Machine-learning estimates, not calculations

{"compound": "zinc-blende ZnS", "system": "Fe on Zn's site next to O on S's site", "method": "ML-predicted HSE06", "remark": "shallow levels aren't counted", "0/-1 level relative to the VBM [eV]": 3.23}
{"compound": "wurtzite GaN", "system": "Se-on-N substitution immediately neighbouring the Li_i defect", "method": "surrogate HSE06", "binding energy with the Fermi level at the valence band's top [eV]": -0.35}
{"compound": "hafnon, HfSiO4", "system": "Lu_Si-H_i pair", "method": "ML-HSE06", "complex binding energy for total charge +1 [eV]": 0.59}
{"compound": "cubic Sc2O3", "system": "complex of Cl substituting for O and a Ni atom at an interstitial site", "method": "surrogate HSE06", "binding energy for Cl_O(+1) + Ni_i(+1) → Cl_O–Ni_i(+2) [eV]": -0.03}
{"compound": "ZnTe", "space_group": "F-43m", "system": "migration of interstitial As, zinc-blende, charge +1", "method": "ML-estimated HSE06", "migration barrier [eV]": 0.52}
{"compound": "zinc-blende GaAs", "space_group": "F-43m", "system": "Al_Ga-Fe_i pair", "method": "estimated HSE06", "complex binding energy for total charge 0 [eV]": 0.08}
{"compound": "α-Al2O3", "system": "single Li atom replacing Al directly beside Li at a site normally held by Al", "method": "ML-predicted HSE06", "neutral complex dissociation energy [eV]": 1.42}
{"compound": "alpha-quartz SiO2", "space_group": "P3221", "system": "Be on Si's site next to Nb on Si's site", "method": "ML-estimated HSE06", "binding energy for E_F pinned at the valence band's top [eV]": 0.61}